Rough figures, taken from calculations and perturbed at random

[approximate HSE06] gallium arsenide, (N_As + Se_As) complex: binding energy (positive = bound) for neutral pair from neutral constituents = 0.12 eV
[approximate HSE06] monoclinic HfO2 in P21/c, S on O's site next to Sc on Hf's site (remark: a level of S_O–Sc_Hf may be missing): binding energy (positive = bound) for S_O^0 + Sc_Hf^-1 ⇌ (S_O-Sc_Hf)^-1 = 0.11 eV
[approximate HSE06] 4H-silicon carbide in P63mc, (F_C + O_i) complex: binding energy (positive = bound) for neutral pair from neutral constituents = 4.65 eV
[approximate HSE06] HfSiO4 in I41/amd, P on Si's site next to Ti on Hf's site (remark: P_Si–Ti_Hf(-5) may not be converged; some electrons of P_Si(-3) may be the host's own): binding energy (positive = bound) for P_Si^-3 + Ti_Hf^-2 ⇌ (P_Si-Ti_Hf)^-5 = -1.24 eV